Surrogate-model predictions

compound; functional; remark; ideal work of separation [J/m²]
cubic Ge(111)/cubic ZnSe(111)B stack; estimated r2SCAN+rVV10; -; 0.95
Pmmn RuB2(100) on Pm-3m RuAl(110); estimated r2SCAN+rVV10; -; 5.12
cubic NbO(100)/tetragonal Pb₂ZrTiO₆(110) [perovskite (100)] stack; estimated r2SCAN+rVV10; this method failed a lab check: work of separation; 3.65
P63/mmc Ho(0001) on P6/mmm YB2(10-11); estimated r2SCAN+rVV10; -; 2.67
fcc Cu(100)/yellow TlI(001) stack; estimated r2SCAN+rVV10; this method failed a lab check: work of separation; 0.91
NiAs-type RhTe(101̄0)/monoclinic MoO₂(010) stack; estimated r2SCAN+rVV10; -; 0.38
Pm-3m SrHg(100) on Pnma CaZrO3(010); estimated r2SCAN+rVV10; this method failed a lab check: work of separation; 1.63
Pm-3m K3AuO(110) on F-43m InP(110); estimated r2SCAN+rVV10; -; 0.35
CuAu(101) coating on YAlO₃(010) (orthorhombic perovskite type); estimated r2SCAN+rVV10; this method failed a lab check: a work of adhesion's change between two substrates; 1.64
Ir(111) coating on MgB-terminated MgB₂(101̄4) (aluminium diboride type); estimated r2SCAN+rVV10; this method has passed no lab check, and failed one on pairs that react; 3.6
cubic BP(110)/cubic Ar(111) stack; estimated r2SCAN+rVV10; -; 0.15
orthorhombic YGe(001)/α-BaCu₂Se₂(100) stack; estimated r2SCAN+rVV10; this method failed a lab check: work of separation; 2.47
Im-3m Mo(100) on R-3m NaLuS2(10-14); estimated r2SCAN+rVV10; this method failed a lab check: work of separation; 1.53
full-Heusler Co₂FeAl(110)/cubic ZrO₂(110) stack; estimated r2SCAN+rVV10; this method failed a lab check: work of separation; 1.51
rhombohedral NaTmS₂(101̄4)/tetragonal ZnSiAs₂(110) stack; estimated r2SCAN+rVV10; -; 0.67
NaCl-type HgPo(110)/half-Heusler YNiSb(110) stack; estimated r2SCAN+rVV10; this method failed a lab check: work of separation; 2.03
WC-type ZrTe(101̄1)/monoclinic Cu₆Sn₅(100) stack; estimated r2SCAN+rVV10; -; 2
hexagonal Tc(0001)/orthorhombic Li₂PdO₂(001) stack; estimated r2SCAN+rVV10; this method failed a lab check: work of separation; 1.23
tetragonal Nb₄N₅(100)/monoclinic AlNbO₄(001) stack; estimated r2SCAN+rVV10; this method failed a lab check: work of separation; 1.25
cubic HfRu(111)/tetragonal K₂HgO₂(001) stack; estimated r2SCAN+rVV10; this method failed a lab check: work of separation; 2.38
hexagonal Mg(101̄0)/monoclinic BiVO₄(010) stack; estimated r2SCAN+rVV10; this method failed a lab check: work of separation; 1.52
AgMg(110) coating on HfO₂(111) (baddeleyite structure); estimated r2SCAN+rVV10; this method failed a lab check: a work of adhesion's change between two substrates; 0.94
cubic TbHg(110)/hexagonal Ru(101̄1) stack; estimated r2SCAN+rVV10; -; 3.68
MgCu2-type HfMo₂(100)/body-centered cubic Nb(100) stack; estimated r2SCAN+rVV10; -; 4.88